Estimated by a model fitted to DFT

With ML-estimated HSE06, we obtain for one Sb atom in place of a host Al atom adjacent to the La_Al substitutional defect in α-Al2O3 an energy released by the reaction La_Al(+1) + Sb_Al(+2) → La_Al–Sb_Al(+3) of -0.32 eV. With ML-predicted HSE06, we obtain for a Sr_Hf substitution beside P substituting for Hf in baddeleyite-type HfO2 (remark: shallow levels aren't counted) a location of ε(-3/-5) above the valence band edge of 5.54 eV. With ML-r2SCAN, we obtain for S hopping via vacancies in ZrO2 (P42/nmc) (tetragonal, on O's site, paired with a vacancy of O, charge +2) a migration barrier of 1.47 eV. With ML-predicted HSE06, we obtain for a Li atom occupying a Si site next to interstitial N in alpha-quartz SiO2 (P3221) (remark: shallow levels aren't counted) a charge transition level (0/-1) below the conduction band minimum of 4.94 eV. Calculations on Mn on Mo's site next to Si on S's site in 2H-MoS2 (P63/mmc) with estimated HSE06 (remark: shallow levels aren't counted) yield a transition level above valence band (+1/0) of 0.27 eV. With ML-predicted HSE06, we obtain for interstitial Cu next to interstitial H in 4H-SiC a binding energy (positive if they attract) (Fermi level at the conduction band's bottom) of 0.26 eV. Calculations on an extra, interstitial F atom beside Si substituting for Ti in anatase (TiO2) with surrogate HSE06 yield a binding energy (positive if they attract) (Fermi level at mid-gap) of 0.2 eV. With ML-estimated HSE06, we obtain for P on Si's site next to interstitial Cr in β-Si3N4 (P63/m) a charge-neutral pair binding energy of 2.85 eV. Calculations on In on Ce's site next to P on Ce's site in ceria (CeO2) (Fm-3m) with ML-HSE06 yield a pair binding energy at total charge +2 of 0.65 eV. With ML-predicted HSE06, we obtain for Ca on Si's site next to Ga on Si's site in silicon an energy lowering upon pairing, Ca_Si(+1) + Ga_Si(-1) → Ca_Si–Ga_Si(0) of 1.22 eV. With ML-estimated HSE06, we obtain for an interstitial Be atom next to the Ge-on-Ga substitution in zinc-blende GaAs (F-43m) a binding energy (positive if they attract) (Ge_Ga(+1) + Be_i(0) → Ge_Ga–Be_i(+1)) of 0.27 eV. Calculations on the 1NN complex of the P_O substitutional defect with Sc substituting for Zn in wurtzite ZnO with surrogate HSE06 (remark: shallow levels aren't counted) yield a transition level above valence band (+1/0) of 0.93 eV. With estimated HSE06, we obtain for the first-neighbour pair formed by a single Zn atom replacing Ge and Zr on the Ge sublattice in quartz-type GeO2 (remark: shallow levels aren't counted) a -1/-2 ionization level above the VBM of 2.73 eV. With ML-predicted HSE06, we obtain for Fe on La's site next to Si on La's site in hexagonal La2O3 a binding energy (positive if they attract) (Fe_La(-1) + Si_La(-1) → Fe_La–Si_La(-2)) of 0.58 eV. Calculations on the 1NN complex of Mg at a site normally held by Al with the Ag_Al substitutional defect in wurtzite AlN with estimated HSE06 yield a binding energy (positive if they attract) (between neutral defects) of 0.43 eV. With surrogate HSE06, we obtain for the F_As-Mo_In pair in CuAu-type InGaAs2 (an ordered alloy) (remark: shallow levels aren't counted) a transition level above valence band (+2/+1) of 0.23 eV.